| Crystal | Symmetry | System | Method | Remark | Result |
|---|---|---|---|---|---|
| trigonal InLaTeO6 | P-31c | - | ML-HSE | - | electronic permittivity 3.5 |
| orthorhombic GaLiSeS | I212121 | v_Li | ML-HSE | further charges may be stable | transition level above valence band (0/-1) 0.6 eV |